Machine-learning estimates, not calculations

surrogate r²SCAN+rVV10 gives P-6m2 WC(10-10) on F-43m CdTe(100) (remark: this method failed a lab check: work of separation) a work of separation per unit area of 0.64 J m⁻².
surrogate r²SCAN+rVV10 gives the HfB2(11-20)/MgAs4(101) interface (remark: this method failed a lab check: work of separation) a work of separation per unit area of 1.95 J m⁻².
surrogate r²SCAN+rVV10 gives the Ti-terminated Ti5Si3(10−11)–Sc(0001) interface (remark: this method has passed no lab check, and failed one on pairs that react) an interface separation energy of 3.23 J m⁻².
surrogate r²SCAN+rVV10 gives the CdF2(111)/Ag2SiS3(10-1) interface a work of separation per unit area of 0.55 J m⁻².